## ordered BeSe$_{0.5}$S$_{1.5}$ (Pm)
ML-r²SCAN results
remark: without LO-TO splitting
highest zone-center phonon: 632 cm-1

## As$_{15}$Si$_{11}$Se$_{37}$Te$_{37}$ glass
an ML model of a learned potential results
density: 4.50 g/cm³

## GaN (P63mc), interstitial H
ML-r²SCAN with HSE06 band edges results
remark: further charges may be stable
transition level above valence band (+1/0): 2.93 eV

## Ca$_{6}$CdHf(BO$_{3}$)$_{6}$ (R$\bar{3}$), at 300 K
ML-r²SCAN results
isotopically pure lattice thermal conductivity: 1.56 W/(m K)